These calculated values have been blurred a little, so none is exact

[approximate HSE] HfO2 (Pca21), Ti on Hf's site next to Zr on Hf's site: trap depth Ec − Et (-/2-) = 1.77 eV
[approximate HSE] diamond (carbon), silicon-magnesium pair (Si_C–Mg_C): trap depth Ec − Et (-/2-) = 0.56 eV
[approximate HSE] diamond-cubic Ge (Fd-3m), B on Ge's site next to N on Ge's site: trap depth Ec − Et (3-/4-) = 0.26 eV
[approximate HSE] corundum (aluminum(III) oxide), lanthanum-hafnium pair (La_Al–Hf_Al) (remark: some electrons of Hf_Al–La_Al(-2) may be the host's own; the host may rearrange around Hf_Al–La_Al(-2)): trap depth Ec − Et (-/2-) = 0.15 eV
[approximate HSE] diamond cubic elemental silicon, tin–vacancy pair (V_Si–Sn_Si): trap depth Ec − Et (+/0) = 0.94 eV
[approximate HSE] β-Ga2O3 (C2/m), F on O's site next to interstitial H: trap depth Ec − Et (2+/0) = 0.81 eV
[approximate HSE] α-quartz SiO2 (P3221), Zr on Si's site next to interstitial F (remark: Zr_Si–F_i can rearrange into a lower defect): trap depth Ec − Et (0/-) = 5.98 eV
[approximate HSE] rutile tin(IV) oxide (P42/mnm, no. 136), zinc-zinc pair (Zn_Sn–Zn_Sn) (remark: the host may rearrange around Zn_Sn–Zn_Sn(-1); the host may rearrange around Zn_Sn–Zn_Sn(-2)): trap depth Ec − Et (-/2-) = 0.92 eV